Calculated results with some random noise added

Within approximate hybrid DFT (HSE06), Sr on Hf's site next to Ta on Hf's site in monoclinic HfO2 [P21/c] (remark: the host may rearrange around Sr_Hf–Ta_Hf(+2); the host may rearrange around Sr_Hf(+2)) is found to have an association energy (positive means attraction) for Fermi level at the host's own trapped hole's level of -0.83 eV.
Ga_{Al}–Vac_{O} in alpha-aluminium oxide was studied in approximate hybrid DFT (HSE06), where its association energy (positive means attraction) for neutral defects equals 1.15 eV.